Values estimated by a neural network for possibly hypothetical materials.

With ML-r²SCAN, we obtain for a-Si-K-Na-P-O (cation ratio Si:K:Na:P = 55:31:9:5) (remark: a learned potential made the glass) a static dielectric constant of 5.77.
Calculations on amorphous Sb17Ge8Se75 with ML-r²SCAN (remark: a learned potential made the glass) yield a static dielectric constant of 14.7.
Calculations on amorphous Ga59Y17Ge15Al9 oxynitride with 18% N with ML-r²SCAN (remark: a learned potential made the glass) yield a static dielectric constant of 12.7.
Calculations on amorphous Sb16Zn6Se78 with ML-r²SCAN (remark: a learned potential made the glass) yield a static dielectric constant of 15.8.